Neural-network predictions:

ML-r2SCAN run on amorphous SiO2/HfO2 with an oxide layer of 50% Ba and 50% Li (remark: a learned potential made the glass; this method failed a lab check; the HfO2 is largely crystalline) finished: ΔV_T = -1.199 V
ML-r2SCAN run on stack with a mixed oxide of lead (50%) and cesium (50%) between amorphous SiO2 and amorphous HfO2 at a coverage of 3.6×10¹⁴ cations/cm² (remark: a learned potential made the glass; this method failed a lab check; the HfO2 is largely crystalline) finished: ΔV_T = -1.642 V